crystal & space group & theory & result \\
\hline
Be$_{4}$Ga$_{3}$BiPd$_{2}$O$_{14}$ & Pc, no. 7 & ML-r2SCAN+rVV10, quasi-harmonic to first order & r2SCAN-calculated average linear thermal expansivity at T = 300 K 6.1 10⁻⁶/K \\
NaNbSe2 & P63/mmc & ML-r2SCAN+rVV10, quasi-harmonic to first order & r2SCAN-calculated average linear thermal expansivity at T = 300 K 12.2 10⁻⁶/K \\
ZrSi$_{2}$O$_{6}$ & C2, no. 5 & ML-r2SCAN, quasi-harmonic to first order & r2SCAN-calculated average linear thermal expansivity at T = 300 K 6.7 10⁻⁶/K \\
TaON & P21/c & ML-r2SCAN & direction-averaged coefficient of linear thermal expansion (CLTE) at 300 K 4.4 10⁻⁶/K \\
CuRu2S2O5 & P2/m & ML-r2SCAN & direction-averaged coefficient of linear thermal expansion (CLTE) at 300 K 6.9 10⁻⁶/K \\
Al$_{6}$Co$_{16}$Ge$_{7}$ & Fm$\bar{3}$m, no. 225 & ML-r2SCAN, quasi-harmonic to first order & r2SCAN-calculated average linear thermal expansivity at T = 300 K 11.3 10⁻⁶/K \\
Ta$_{3}$Si$_{4}$Sb$_{4}$IrO$_{24}$ & P4$_{2}$nm, no. 102 & ML-r2SCAN, quasi-harmonic to first order & r2SCAN-calculated average linear thermal expansivity at T = 300 K 3.8 10⁻⁶/K \\
Co$_{2}$BeGeTe$_{4}$ & I$\bar{4}$2m, no. 121 & ML-r2SCAN+rVV10 & direction-averaged coefficient of linear thermal expansion (CLTE) at 300 K 8.2 10⁻⁶/K \\
HfFN & Cmmm, no. 65 & ML-r2SCAN, quasi-harmonic to first order & r2SCAN-calculated average linear thermal expansivity at T = 300 K 5.3 10⁻⁶/K \\
ScAuGe & P63mc & ML-r2SCAN, quasi-harmonic to first order & r2SCAN-calculated average linear thermal expansivity at T = 300 K 12.8 10⁻⁶/K \\
C$_{7}$H$_{10}$N$_{2}$O$_{2}$ & I$\bar{4}$2m, no. 121 & ML-r2SCAN, quasi-harmonic to first order & r2SCAN-calculated average linear thermal expansivity at T = 300 K 23.2 10⁻⁶/K \\
NiGaSn & F$\bar{4}$3m, no. 216 & ML-r2SCAN, quasi-harmonic to first order & r2SCAN-calculated average linear thermal expansivity at T = 300 K 14.4 10⁻⁶/K \\
CeTaC$_{2}$ & I$\bar{4}$m2, no. 119 & ML-r2SCAN, quasi-harmonic to first order & r2SCAN-calculated average linear thermal expansivity at T = 300 K 5.4 10⁻⁶/K \\
LaTm$_{5}$Mg$_{4}$ScZn$_{4}$In$_{5}$ & P6$_{3}$/mmc, no. 194 & ML-r2SCAN, quasi-harmonic to first order & r2SCAN-calculated average linear thermal expansivity at T = 300 K 14.1 10⁻⁶/K \\
PrNi$_{12}$B$_{6}$ & Cmc2$_{1}$, no. 36 & ML-r2SCAN, quasi-harmonic to first order & r2SCAN-calculated average linear thermal expansivity at T = 300 K 9.0 10⁻⁶/K \\
Cl$_{3}$Te$_{4}$ & P6$_{3}$/m, no. 176 & ML-r2SCAN & direction-averaged coefficient of linear thermal expansion (CLTE) at 300 K 27.9 10⁻⁶/K \\
Ag6Ge2SiS9 & P-1 & ML-r2SCAN, quasi-harmonic to first order & r2SCAN-calculated average linear thermal expansivity at T = 300 K 12.4 10⁻⁶/K \\
CdTe & F-43m & ML-r2SCAN+rVV10 & direction-averaged coefficient of linear thermal expansion (CLTE) at 300 K 4.2 10⁻⁶/K \\
Ti$_{2}$Nb$_{2}$AlGaC$_{2}$ & Amm2, no. 38 & ML-r2SCAN, quasi-harmonic to first order & r2SCAN-calculated average linear thermal expansivity at T = 300 K 6.8 10⁻⁶/K \\
ordered inverse spinel Mg$_{2}$TiO$_{4}$ & - & ML-r2SCAN, quasi-harmonic to first order & r2SCAN-calculated average linear thermal expansivity at T = 300 K 7.7 10⁻⁶/K \\
Ti$_{2}$VGa$_{3}$ & P4$_{2}$/mmc, no. 131 & ML-r2SCAN & direction-averaged coefficient of linear thermal expansion (CLTE) at 300 K 10.8 10⁻⁶/K \\
Pd$_{2}$Ge & P$\bar{6}$2m, no. 189 & ML-r2SCAN & direction-averaged coefficient of linear thermal expansion (CLTE) at 300 K 14.4 10⁻⁶/K \\
LiHf$_{3}$B$_{8}$ & P6/mmm, no. 191 & ML-r2SCAN, quasi-harmonic to first order & r2SCAN-calculated average linear thermal expansivity at T = 300 K 6.6 10⁻⁶/K \\
MgB$_{7}$ & Amm2, no. 38 & ML-r2SCAN, quasi-harmonic to first order & r2SCAN-calculated average linear thermal expansivity at T = 300 K 4.2 10⁻⁶/K \\